A machine-learned model estimated all of the following values to approximate the stated functional; they are not calculations or measurements. Some random noise has been added.

This section concerns Sb(0001) bonded to Si-terminated CoSi(111) with 6.8 atoms of sulfur per square nanometre in between (remark: this method has passed no lab check, and failed one on pairs that react), whose relaxed film-substrate work of separation in ML-estimated r²SCAN+rVV10 is 0.3 J m-2.
When the Bi(0001)/Nb2O5(111) stack with zirconium at an areal density of 11.9 nm^-2 between the layers (remark: this method failed a lab check: a work of adhesion's change between two substrates) is treated with ML-estimated r²SCAN+rVV10, the work of separation (relaxed separated slabs minus the joined interface, per unit area, with the impurity on its preferred side) is about 2.1 J m-2.
Applied to an overlayer of Mg(0001) on Hf-terminated SrHfO3(101) with nitrogen at 5.3 atoms per nm² at the buried interface (remark: not checked against measurements), ML-estimated r2SCAN meta-GGA gives the relaxed work of separation (impurity left on the energetically preferred surface) as about 1.3 J m-2.
Modelling Cr(110) bonded to Pd2Si(10-11) with nitrogen at a coverage of 0.57 ML in between (remark: not checked against measurements) with ML-estimated r2SCAN meta-GGA, one finds that the relaxed work of separation (impurity left on the energetically preferred surface) is 1.3 J m-2.
For the separation energy per unit area (after relaxation, impurity kept on the side that minimizes the energy) for the interface between K(110) and TiN(110) containing 6.2 atoms/nm² of fluorine (remark: not checked against measurements), the ML-estimated r2SCAN meta-GGA value is 1.29 J m-2.
